ML-DFT-r2SCAN gives orthorhombic AlCrSe3 (Pnma) an effective electron mass in the c direction of 5.3 m0.

ML-r²SCAN+rVV10 predicts that AmCl3 (P63/m) has an effective electron mass in the c direction of 11.8 m0.

ML-DFT-r2SCAN gives monoclinic Li2Cr4O13 (P21/c) an effective electron mass in the c direction of 7.1 m0.

ML-DFT-r2SCAN predicts that orthorhombic Ag2ZnSiTe2Se2 (Fmm2) has an effective electron mass in the c direction of 0.145 m0.

ML-r²SCAN+rVV10 gives monoclinic MgZnTe2 (Pm) an effective electron mass in the c direction of 0.217 m0.

ML-r²SCAN+rVV10 predicts that Sr2SeBr2 (Cmcm) has an effective electron mass in the c direction of 0.56 m0.

ML-r²SCAN+rVV10 predicts that monoclinic C13H8CuN7S (P21/m) has an effective electron mass in the c direction of 4.9 m0.

ML-DFT-r2SCAN gives Ba3Mg6Cd2Hg4P10 (I4/mmm) an effective electron mass in the c direction of 0.74 m0.

ML-DFT-r2SCAN gives tetragonal Zn4TeSe2S (I-42m) an effective electron mass in the c direction of 0.151 m0.

ML-DFT-r2SCAN predicts that tetragonal KCa2CuN2 (P42/mnm) has an effective electron mass in the c direction of 0.86 m0.

ML-r²SCAN+rVV10 predicts that tetragonal PbSc2S4 (I-42d) has an effective electron mass in the c direction of 1.19 m0.

ML-r²SCAN+rVV10 predicts that tetragonal OSe (I-4m2) has an effective electron mass in the c direction of 0.89 m0.